lanthanum disulfide (LaS2) (P4/nmm), (101) surface / ML-r2SCAN+rVV10 / work function 4.6 eV